Machine-learning estimates, not calculations

{"compound": "Ge (germanium)", "system": "Hfᵢ diffusion, q = 0", "method": "ML-predicted HSE06", "migration barrier [eV]": 1.79}
{"compound": "3C-carborundum", "space_group": "F-43m", "system": "Tiᵢ diffusion, q = +1", "method": "ML-r2SCAN", "migration barrier [eV]": 2.38}
{"compound": "InP (indium monophosphide)", "system": "Hᵢ diffusion, q = -1", "method": "ML-estimated r2SCAN", "migration barrier [eV]": 1.08}
{"compound": "m-hafnium dioxide", "system": "Sr(Hf)–Te(O) pair", "method": "estimated HSE06", "remark": "shallow levels aren't counted", "(4+/2+) level relative to the valence band maximum [eV]": 1.52}
{"compound": "GaN (gallium mononitride)", "system": "Y(Ga)–V(Ga) pair", "method": "ML-HSE06", "remark": "shallow levels aren't counted", "(+/0) level relative to the valence band maximum [eV]": 0.62}
{"compound": "hexagonal lanthanum(III) oxide", "space_group": "P-3m1", "system": "C(La)–N(O) pair", "method": "ML-estimated HSE06", "pairing energy for neutral defects (positive means attraction) [eV]": 3.61}
{"compound": "monoclinic ZrO2", "space_group": "P21/c", "system": "N on O's site next to W on Zr's site", "method": "ML-predicted HSE06", "remark": "shallow levels aren't counted", "(+/0) level relative to the valence band maximum [eV]": 3.46}
{"compound": "Y2O3", "space_group": "Ia-3", "system": "Li migration by the vacancy mechanism, bixbyite, on Y's site, paired with a vacancy of Y, charge -5", "method": "ML-predicted HSE06", "migration barrier [eV]": 2}
{"compound": "ZrSiO4", "space_group": "I41/amd", "system": "Ga on Zr's site next to N on O's site", "method": "surrogate HSE06", "remark": "shallow levels aren't counted", "(+/0) level relative to the valence band maximum [eV]": 1.89}
{"compound": "romarchite (tin(II) oxide)", "system": "C(Sn)–Ga(Sn) pair", "method": "ML-HSE06", "remark": "shallow levels aren't counted", "(+/-) level relative to the valence band maximum [eV]": 0.47}
{"compound": "tetragonal HfSiO₄ (hafnium(IV) silicate)", "space_group": "I4₁/amd", "system": "C(O)–Si(Hf) pair", "method": "ML-estimated HSE06", "pairing energy for (C(O)–Si(Hf))²⁺ from C(O)²⁺ + Si(Hf)⁰ (positive means attraction) [eV]": 3.33}
{"compound": "monoclinic InGaZnO₄ (indium gallium zinc oxide)", "space_group": "P2/m", "system": "Fe(In)–Ga(Zn) pair, modeled as an ordered alloy", "method": "ML-HSE06", "pairing energy for (Fe(In)–Ga(Zn))²⁺ from Fe(In)⁺ + Ga(Zn)⁺ (positive means attraction) [eV]": -0.27}
{"compound": "NiSi2", "space_group": "Fm-3m", "system": "Al migration by the vacancy mechanism, fluorite-type, on Si's site, paired with a vacancy of Si", "method": "estimated r2SCAN", "migration barrier [eV]": 1.77}
{"compound": "C", "space_group": "Fd-3m", "system": "Ti on C's site next to interstitial H", "method": "ML-estimated HSE06", "pairing energy for neutral defects (positive means attraction) [eV]": 0.44}
{"compound": "ZnO (zinc monoxide)", "system": "Ag(Zn)–Si(O) pair", "method": "estimated HSE06", "pairing energy for Fermi energy at mid-gap (positive means attraction) [eV]": 1.66}
{"compound": "rutile germanium oxide", "space_group": "P4₂/mnm", "system": "C(O)–Hᵢ pair", "method": "ML-estimated HSE06", "pairing energy for (C(O)–Hᵢ)³⁺ from C(O)²⁺ + Hᵢ⁺ (positive means attraction) [eV]": 0.02}
{"compound": "β-gallia", "space_group": "C2/m", "system": "Nb(Ga)–Coᵢ pair", "method": "surrogate HSE06", "pairing energy for (Nb(Ga)–Coᵢ)³⁺ from Nb(Ga)²⁺ + Coᵢ⁺ (positive means attraction) [eV]": -0.81}
{"compound": "ZnTe", "space_group": "F-43m", "system": "P migration by the interstitial mechanism, zinc-blende, charge +1", "method": "estimated HSE06", "migration barrier [eV]": 0.67}
{"compound": "rutile titanium(IV) oxide", "system": "Mg(Ti)–S(O) pair", "method": "ML-predicted HSE06", "pairing energy for (Mg(Ti)–S(O))⁰ from Mg(Ti)²⁻ + S(O)²⁺ (positive means attraction) [eV]": 0.42}
{"compound": "HfZrO4", "space_group": "Pc", "system": "Fe on Zr's site next to Si on Zr's site, an ordered alloy", "method": "estimated HSE06", "pairing energy for (Fe(Zr)–Si(Zr))³⁻ from Fe(Zr)²⁻ + Si(Zr)⁻ (positive means attraction) [eV]": 0.12}
{"compound": "2H-tungsten(IV) selenide", "space_group": "P6₃/mmc", "system": "Cd(W)–Sn(W) pair", "method": "estimated HSE06", "remark": "shallow levels aren't counted", "(-/2-) level relative to the valence band maximum [eV]": 0.72}
{"compound": "Si (elemental silicon)", "system": "vacancy-mediated Zr diffusion on the Si sublattice, q = +2", "method": "ML-predicted r2SCAN", "migration barrier [eV]": 1.94}
{"compound": "beta-Si3N4", "space_group": "P63/m", "system": "Nb on Si's site next to interstitial Cr", "method": "surrogate HSE06", "remark": "shallow levels aren't counted", "(2-/3-) level relative to the valence band maximum [eV]": 5.68}
{"compound": "alpha-aluminium oxide", "space_group": "R-3c", "system": "Nb(Al)–Sr(Al) pair", "method": "estimated HSE06", "pairing energy for Fermi energy at mid-gap (positive means attraction) [eV]": 0.94}